Learned estimates of DFT results for real and hypothetical materials (not first-principles results):

A (0001)-oriented surface of TaIrSr2O6 (P63/mmc, no. 194) (from the bulk band edges) was studied in ML-DFT-HSE06, where its ionization potential (IP) equals 4.51 eV.
Within ML-DFT-HSE06, the (01-11) surface of Ba3Ti2O5F4 (P3) (from the bulk band edges) is found to have an ionization potential (IP) of 6.52 eV.
Within ML-DFT-HSE06, a (511)-oriented surface of OsYRa2O6 (Fm-3m, no. 225) (from the bulk band edges) is found to have an ionization potential (IP) of 4.14 eV.
A (01-18)-oriented surface of strontium nitride (R-3c, no. 167) (from the bulk band edges) was studied in ML-DFT-HSE06, where its ionization potential (IP) equals 2.74 eV.